| Compound | Symmetry | Method | Width of the photon-energy range with hyperbolic dispersion [eV] |
|---|---|---|---|
| Gd2Ga2Te | No. 166 | ML-r²SCAN | 0.00 |
| Pd5Te2 | No. 12 | ML-r2SCAN+rVV10 | 0.00 |
| Pt2TiZn | No. 59 | ML-r²SCAN | 0.00 |
| CaScRh2In4 | No. 38 | ML-r²SCAN | 0.00 |
| Sc6V2Au | No. 71 | ML-r²SCAN | 0.00 |
| Ni3Co2Ga3 | No. 7 | ML-r²SCAN | 0.00 |
| Ni2PtAl2Ga2 | No. 12 | ML-r²SCAN | 0.00 |
| Cu5AuGa2 | No. 139 | ML-r²SCAN | 0.00 |